# Learned estimates of DFT results for real and hypothetical materials (not first-principles results)

amorphous MgO–SiO$_{2}$ (89 mol% MgO, 11 mol% SiO$_{2}$) was studied in ML-r2SCAN with HSE06's shift (remark: a learned potential made the glass; this method failed a lab check), where its predicted Tauc gap equals 4.51 eV. Within ML-HSE06 hybrid DFT, triclinic KY3In2Se6 [P-1] is found to have a predicted band gap of 1.79 eV. Within ML-r2SCAN+rVV10, glassy (La2O3)0.231(HfO2)0.436(BaO)0.282(Y2O3)0.051 (remark: a learned potential made the glass) is found to have a Young's modulus of 79 GPa. ZnSb2F12 [P-1] was studied in ML-HSE06 hybrid DFT, where its electronic permittivity equals 2.16. Within ML-r2SCAN meta-GGA, crystalline HfTiN2 in contact with a-HfO2 (remark: a learned potential made the glass; this method failed a lab check) is found to have an effective work function of 3.53 eV. The (011) facet of orthorhombic Ca2Ir [Pnma] was studied in ML-r2SCAN meta-GGA, where its work function equals 2.66 eV. Within ML-r2SCAN, quasi-harmonic to first order, monoclinic TiV2N2 [Pc] is found to have a mean linear thermal expansion at 300 K by r2SCAN of 6.2 10⁻⁶/K. the Ru(0001)/HfGeO4(001) interface was studied in ML-r2SCAN+rVV10 with HSE06 band edges, where its electron barrier equals 2.24 eV.